Compound & Symmetry & Case & Method & Remark & Result \\
\hline
amorphous SiO2/HfO2 with a dipole layer of Ho oxide & - & - & ML-DFT (r2SCAN) & a learned potential made the glass; this method failed a lab check; the HfO2 is largely crystalline & change in threshold voltage -0.34 V \\
Ti12PdZn3 & P4/mmm & (111) surface & ML-RPBE & - & CO adsorption energy (RPBE) -3.1 eV \\
C2 Sc1 Ta2(011) & Immm, orthorhombic & - & ML-DFT (PBEsol) & - & surface energy σ 2.6 J/m^2 \\
In3 Pt2 & P-3m1, trigonal & In_Pt–Pt_In double antisite, charge: 0 & ML-DFT (r2SCAN) & - & swap energy ΔE_swap for two nearby atoms 2.2 eV \\